crystal	method	result
BN(0001) (P6_3/mmc) on TlInSe2(110) (I4/mcm)	ML-r2SCAN+rVV10 with HSE06 band edges	VBM of BN relative to TlInSe2 -2.31 eV
MgO(100) (Fm-3m) on BaCeO3(010) (Pnma)	ML-r2SCAN+rVV10 with HSE06 band edges	VBM of MgO relative to BaCeO3 0.03 eV
CsAuCl3(112) (I4/mmm) on IrF3(0001) (R-3c)	ML-r2SCAN+rVV10 with HSE06 band edges	VBM of CsAuCl3 relative to IrF3 0.24 eV
R-3 CaSnF6(01-12) on F-43m BAs(110)	ML-r2SCAN+rVV10 with HSE06 band edges	VBM of CaSnF6 relative to BAs -6.31 eV
P-3m1 SrZn2As2(10-11) on Pm-3m BaSnO3(100)	ML-r2SCAN+rVV10 with HSE06 band edges	VBM of SrZn2As2 relative to BaSnO3 3.13 eV
I41/a BaWO4(001) on P42/ncm AuI(001)	ML-r2SCAN+rVV10 with HSE06 band edges	VBM of BaWO4 relative to AuI -2.69 eV
BaMgF4(010) (Cmc2_1) on BaSrTi2O6(110) (I4mm) [perovskite (100)]	ML-r2SCAN+rVV10 with HSE06 band edges	VBM of BaMgF4 relative to BaSrTi2O6 -3.06 eV
LaTaO4(100) (P2_1/c) on P2S3(100) (Pnma)	ML-r2SCAN+rVV10 with HSE06 band edges	VBM of LaTaO4 relative to P2S3 -1.62 eV
SrGeO3(11-1) (C2/c) on SiO2(10-10) (P3_221), coincidence cell 2	ML-r2SCAN+rVV10 with HSE06 band edges	VBM of SrGeO3 relative to SiO2 1.25 eV
GeAsSe(001) (Pnna) on Si3N4(10-10) (P31c)	ML-r2SCAN+rVV10 with HSE06 band edges	VBM of GeAsSe relative to Si3N4 0.16 eV
Si2N2O(110) (Cmc2_1) on AlAs(100) (F-43m), coincidence cell 2	ML-r2SCAN+rVV10 with HSE06 band edges	VBM of Si2N2O relative to AlAs -1.94 eV
KCl(100) (Fm-3m) on RbLaO2(10-14) (R-3m)	ML-r2SCAN+rVV10 with HSE06 band edges	VBM of KCl relative to RbLaO2 -2.28 eV
Pca21 CoAsS(010) on P212121 GeF2(011)	ML-r2SCAN+rVV10 with HSE06 band edges	VBM of CoAsS relative to GeF2 1.06 eV
CuAlO2(11-20) (P6_3/mmc) on KHgF3(100) (Pm-3m), coincidence cell 4	ML-r2SCAN+rVV10 with HSE06 band edges	VBM of CuAlO2 relative to KHgF3 1.28 eV
BP(110) (F-43m) on CuGaS2(110) (I-42d)	ML-r2SCAN+rVV10 with HSE06 band edges	VBM of BP relative to CuGaS2 0.53 eV
RuSi(100) (P2_13) on AgGaSe2(101) (I-42d)	ML-r2SCAN+rVV10 with HSE06 band edges	VBM of RuSi relative to AgGaSe2 0.59 eV
RbLuSe2(10-14) (R-3m) on Bi2O2Te(112) (I4/mmm)	ML-r2SCAN+rVV10 with HSE06 band edges	VBM of RbLuSe2 relative to Bi2O2Te -0.33 eV
Pnnm OsP2(101) on P42/ncm AuI(001)	ML-r2SCAN+rVV10 with HSE06 band edges	VBM of OsP2 relative to AuI 0.21 eV
CuBS2(110) (I-42d) on Li2Te(111) (Fm-3m)	ML-r2SCAN+rVV10 with HSE06 band edges	VBM of CuBS2 relative to Li2Te -1.10 eV
P63/mmc MoS2(0001) on Fd-3m Si(111)	ML-r2SCAN+rVV10 with HSE06 band edges	VBM of MoS2 relative to Si -0.08 eV
I-42m Cu2CdGeTe4(001) on Fm-3m CaTe(100)	ML-r2SCAN+rVV10 with HSE06 band edges	VBM of Cu2CdGeTe4 relative to CaTe 0.37 eV
C2/m SrBi2O4(100) on P-3m1 La2O3(0001), fit 2	ML-r2SCAN+rVV10 with HSE06 band edges	VBM of SrBi2O4 relative to La2O3 0.38 eV
NbBO4(110) (I4_1/amd) on CaMg2Bi2(10-11) (P-3m1)	ML-r2SCAN+rVV10 with HSE06 band edges	VBM of NbBO4 relative to CaMg2Bi2 -4.49 eV
MgS(100) (Fm-3m) on AgYTe2(100) (P-42_1m)	ML-r2SCAN+rVV10 with HSE06 band edges	VBM of MgS relative to AgYTe2 -0.13 eV
Cu2ZnSiS4(010) (Pmn2_1) on InP(111)A (F-43m), coincidence cell 3	ML-r2SCAN+rVV10 with HSE06 band edges	VBM of Cu2ZnSiS4 relative to InP -0.65 eV
Pnma MgB4(100) on R-3m SrCeN2(10-14)	ML-r2SCAN+rVV10 with HSE06 band edges	VBM of MgB4 relative to SrCeN2 1.90 eV
ZnF2(100) (P4_2/mnm) on LiB3O5(210) (Pna2_1)	ML-r2SCAN+rVV10 with HSE06 band edges	VBM of ZnF2 relative to LiB3O5 -1.03 eV
C2/c BiVO4(11-1) on C2/c Nb2O5(111)	ML-r2SCAN+rVV10 with HSE06 band edges	VBM of BiVO4 relative to Nb2O5 0.95 eV
Cmc21 SrBi2Ta2O9(100) on Pnma GeS(001), fit 3	ML-r2SCAN+rVV10 with HSE06 band edges	VBM of SrBi2Ta2O9 relative to GeS -2.73 eV
F-43m AlP(110) on I-42d ZnSnP2(110)	ML-r2SCAN+rVV10 with HSE06 band edges	VBM of AlP relative to ZnSnP2 -0.80 eV
BN(110) (F-43m) on ZrSiO4(110) (I4_1/amd)	ML-r2SCAN+rVV10 with HSE06 band edges	VBM of BN relative to ZrSiO4 2.25 eV
LiTaO3(11-20) (R3c) on Cu2ZnSnS4(001) (I-4), coincidence cell 2	ML-r2SCAN+rVV10 with HSE06 band edges	VBM of LiTaO3 relative to Cu2ZnSnS4 -3.38 eV